ML estimates for possibly hypothetical materials

Task: estimate the ML-r2SCAN+rVV10 result for a Ba3W2O9(01-12) [R-3c]/HfN(100) [Fm-3m] stack (remark: this method failed a lab check).
Answer: work of interfacial separation 1.42 J/m^2

Q: What does ML-r2SCAN give for Li5GaSe4 (space group P21/m)?
A: The high-frequency dielectric constant ε_∞ (r2SCAN) is 4.73.

Task: estimate the ML-HSE06 + spin-orbit coupling result for Al0.0625Ga0.9375As0.9375Sb0.0625/GaAs on GaAs(001) (remark: this method failed a lab check).
Answer: CBM of GaAs relative to Al0.0625Ga0.9375As0.9375Sb0.0625 0.00 eV

Task: estimate the ML-r2SCAN result for PbCuCrS3 (space group Cmcm).
Answer: high-frequency dielectric constant ε_∞ (r2SCAN) 12.1

Q: What does ML-HSE06 give for TaSiO4 (space group I41/amd)?
A: The ion-clamped dielectric constant is 4.02.

Q: What does ML-r2SCAN give for an isolated Co solute atom in silver?
A: The impurity solution energy relative to its pure element is 1.19 eV.

Task: estimate the ML-r2SCAN result for the (0 1 0) facet of Ag2ZnAl2S5 (space group Cm) (from the bulk band edges).
Answer: E_vac − E_VBM 5.73 eV

Task: estimate the ML-HSE06 result for Pa2AsON (space group P3m1).
Answer: E_form -2.22 eV/atom

Task: estimate the ML-r2SCAN+rVV10 result for a RbCl(100) [Fm-3m]/C(111) [Fd-3m] stack (remark: this method failed a lab check).
Answer: work of interfacial separation 0.53 J/m^2

Task: estimate the ML-r2SCAN with HSE06 band edges result for a film of ScSb on c-BN(001) (remark: this method failed a lab check).
Answer: n-SBH 3.39 eV

Q: What does ML-PBEsol give for the (1 1 3) facet of LiV7O16 (space group Pmm2)?
A: The work function φ is 5.75 eV.

Q: What does ML-r2SCAN+rVV10 give for glassy In17.2Ga15.1Mg9.6O58.1 (remark: a learned potential made the glass)?
A: The E is 113 GPa.